Machine-learning estimates, not calculations

Pt3Si(11-1)/Ag2SO4(111) interface | ML-estimated r2SCAN+rVV10 (remark: this method failed a lab check: work of separation) | work of separation: 1.38 J/m²